{"formula": "junction between In₀.₈₁₂₅Al₀.₁₈₇₅P and In₀.₇₅Ga₀.₂₅P, (001) orientation, at the in-plane lattice constant of GaP₀.₇₅Sb₀.₂₅", "xc": "ML-HSE06+SOC", "remark": "this method failed a lab check", "hole barrier from the first layer into the second [eV]": -0.1}
{"formula": "MnRh₂Pt", "sg": "No. 131", "case": "(111) surface", "xc": "ML-r2SCAN meta-GGA", "work function [eV]": 4.6}
{"formula": "Co(0001) on Si3N4(10−10) (α-silicon nitride structure)", "xc": "ML-r2SCAN+rVV10 with HSE06 band edges", "electron barrier [eV]": 4.0}
{"formula": "KScHf₃N₅", "sg": "No. 59", "xc": "ML-DFT-LDA", "shear modulus [GPa]": 98}
{"formula": "SiCl₄", "sg": "No. 15", "xc": "ML-HSE06 hybrid DFT", "estimated band gap [eV]": 6.8}
{"formula": "Al4Si3Ir2W", "sg": "Pmma", "xc": "ML-r2SCAN meta-GGA", "plasma frequency [eV]": 3.2}
{"formula": "BiF₅", "sg": "No. 87", "case": "Sn_Bi", "xc": "ML-HSE06 hybrid DFT", "remark": "further charges may be stable", "transition level above valence band (0/-1) [eV]": 2.3}
{"formula": "P4₂/nmc ZrO₂(001)/Pnma K₂SO₄(001) junction", "xc": "ML-r2SCAN+rVV10 with HSE06 band edges", "valence offset (film less substrate) [eV]": -0.3}
{"formula": "AgGeTaO₅", "sg": "No. 127", "case": "Ag_Ta", "xc": "ML-r2SCAN with HSE06 band edges", "remark": "further charges may be stable", "transition level above valence band (0/-1) [eV]": 1.0}
{"formula": "amorphous Bi-Ti-La-O (cation ratio Bi:Ti:La = 68:18:14)", "xc": "ML-r2SCAN+rVV10", "remark": "a learned potential made the glass", "Young's modulus [GPa]": 53}
{"formula": "amorphous Hf-Nb-O (cation ratio Hf:Nb = 66:34)", "xc": "ML-r2SCAN with HSE06's shift", "remark": "a learned potential made the glass; this method failed a lab check", "estimated Tauc gap [eV]": 4.3}
{"formula": "amorphous Ti-Nb-Ba-O (cation ratio Ti:Nb:Ba = 38:35:27)", "xc": "ML-r2SCAN with HSE06's shift", "remark": "a learned potential made the glass; this method failed a lab check", "estimated Tauc gap [eV]": 4.4}
{"formula": "LiI·H₂O", "sg": "No. 63", "case": "H vacancy (Vac_H) diffusion, ion charge: 1, path: the easiest", "xc": "ML-r2SCAN on a learned potential's paths", "migration barrier [eV]": 0.3}
{"formula": "Mg₂GaSbN₄", "sg": "No. 31", "case": "Ni_N", "xc": "ML-DD-RSH-CAM", "remark": "further charges may be stable", "transition level above valence band (0/-1) [eV]": 3.2}
{"formula": "amorphous BLaO₃/Ga₂AsSb stack", "xc": "ML-r2SCAN with hybrid band edges", "remark": "a learned potential made the glass; this method failed a lab check", "electron barrier [eV]": 3.2}
{"formula": "Ba₅SrO₆", "sg": "No. 12", "case": "Y_Sr, under the most favorable growth conditions for the defect", "xc": "ML-r2SCAN with HSE06 band edges", "remark": "further charges may be stable", "formation energy with Fermi level in mid gap [eV]": -1.6}